Estimates, from a fitted model

ML-estimated ε_∞
Fe0.828Mn0.092O: 6.4
Ni0.99Zn0.01As2O4: 3.8
In0.95Y0.05F3: 2.1
Cu1.83Mn0.2Nb1.8O6.39: 5.2
Al2BaO7Sb2: 3.3
Ge0.3Si0.7C: 6.7
potassium calcium fluoride: 1.9
LaMn2P2: 15
AlB4Na3Se9: 4.5
In2K3N3: 4.9
SrZrGeO5: 3.5
Cs2Ni3S4: 5.3
Ir1.44CuCr0.56S4: 12
Pb0.17Sn0.83Te: 46
NbScSe4: 11
Zr0.2Hf0.8Br2.87 (No. 193): 7.6
Mg0.5Fe0.5O: 3.9
FeS6V2: 16
Ag2GeSe4Sr: 7.3
Co3La3O19OsSr3: 5.2
AgGeO5Ta: 4.0
Rb3Ni2Br7: 3.2
Al0.88Ga0.12N: 4.3
ZnNi2(VO4)2: 4.4